Output of a DFT surrogate for known or invented materials (not first-principles results)

Q: What does ML-r²SCAN give for Ba2OsO5(OH) in Fdd2?
A: The distance to the next conduction band of its spin is 0.1 eV.

Task: estimate the ML-r²SCAN+U result for Ag$_3$Tl$_4$Pu$_9$Rb$_8$O$_{36}$ in R$\bar{3}$m, no. 166.
Answer: distance to the next conduction band of its spin 0.0 eV

Task: estimate the ML-r²SCAN result for UCsBTe$_4$ in P2$_1$/m, no. 11.
Answer: distance to the next conduction band of its spin 0.0 eV

Q: What does ML-r²SCAN give for Rb3K2PuF9 in P-3m1?
A: The distance to the next conduction band of its spin is 0.1 eV.

Task: estimate the ML-r²SCAN+rVV10 result for Ba2MnTe2F2 in P-4m2.
Answer: distance to the next conduction band of its spin 0.1 eV

Task: estimate the ML-r²SCAN+U result for MoFeAlO$_6$ in P4$_2$nm, no. 102.
Answer: distance to the next conduction band of its spin 0.1 eV

Task: estimate the ML-r²SCAN result for NiBi$_2$GeO$_6$ in R3, no. 146.
Answer: distance to the next conduction band of its spin 0.4 eV

Q: What does ML-r²SCAN+U give for SnV(PO4)2 in P21/m?
A: The distance to the next conduction band of its spin is 0.9 eV.

Q: What does ML-r²SCAN give for CrFeBiO$_6$ in P4$_2$nm, no. 102?
A: The distance to the next conduction band of its spin is 0.0 eV.

Task: estimate the ML-r²SCAN result for CoLiF$_4$ in P2$_1$/c, no. 14.
Answer: distance to the next conduction band of its spin 0.0 eV

Task: estimate the ML-r²SCAN result for MgRuF6 in P-1.
Answer: distance to the next conduction band of its spin 0.0 eV

Q: What does ML-r²SCAN+U+rVV10 give for NiK$_2$Br$_4$ in Cmmm, no. 65?
A: The distance to the next conduction band of its spin is 0.1 eV.